Calculated results with some random noise added

approximate HSE06 run on ferroelectric orthorhombic HfO2, Sc on Hf's site next to Ta on Hf's site (remark: some electrons of Sc_Hf–Ta_Hf(-5) may be the host's own; Sc_Hf–Ta_Hf(-5) may not be converged; some electrons of Sc_Hf–Ta_Hf(-6) may be the host's own; Sc_Hf–Ta_Hf(-6) may not be converged) finished: E(-5/-6) − E_VBM = 5.91 eV
approximate HSE06 run on diamond cubic Si, complex of Bi in place of one Si atom and an extra, interstitial Cl atom (remark: Bi_Si–Cl_i(+2) is lower with its parts further apart) finished: thermodynamic +2/0 level above the valence band = 0.55 eV
approximate r2SCAN run on SiC (P63mc), interstitial Ar diffusion, 4H, charge 0 (remark: At the highest saddle the closed shell isn't the lowest electronic state) finished: energy barrier for diffusion (excluding formation) (within the (0 0 1) plane) = 1.66 eV